At the ML-PBEsol+U, on the structure from r²SCAN level, CuGaSeS [Pmm2] shows an electronic permittivity of 9.3. At the ML-HSE06, on the structure from r²SCAN level, Cr4Ir5GeO18 [P1] shows an electronic permittivity of 8.4. At the ML-hybrid DFT (HSE06) level, Y2MgMnO6 [P63mc] shows an electronic permittivity of 4.34. According to ML-r²SCAN and r²SCAN+rVV10, BaIn2O2S2 [Cccm] has an electronic permittivity of 4.59. According to ML-HSE06, on the structure from r²SCAN, Sr3CaPtO6 [C2] has an electronic permittivity in HSE06 of 3.90. At the ML-r²SCAN+U and HSE06 level, Sr8Ca4S7O7 [P21] shows an electronic permittivity of 3.92. At the ML-DFT (r2SCAN) level, Mg2GaSbN4 [Pc] shows an electronic permittivity by r2SCAN of 5.07. According to ML-HSE06, on the structure from r²SCAN+U, Rb4PbTiO6 [Amm2] has an electronic permittivity of 3.14. According to ML-r²SCANh, CaSn(YO3)2 [R-3] has an electronic permittivity of 3.55. At the ML-DFT (r2SCAN) level, C18H4N2O4 [P21/c] shows an electronic permittivity of 4.13. At the ML-DFT (r2SCAN) level, La2YSbO7 [Imma] shows an electronic permittivity by r2SCAN of 4.08. According to ML-DFT (r2SCAN), Sr5AcPaAl2O12 [P1] has an electronic permittivity by r2SCAN of 3.50. According to ML-hybrid DFT (HSE06), RuO2(NO2)(NO3) [P-1] has an electronic permittivity of 3.83. At the ML-hybrid DFT (HSE06) level, Li2TeS4 [P4122] shows an electronic permittivity of 6.43. According to ML-DFT (r2SCAN), La3O4(NO3) [P-1] has an electronic permittivity by r2SCAN of 3.82. According to ML-r²SCAN+rVV10 and HSE06, Zn15SnS16 [I-43m] has an electronic permittivity of 5.58.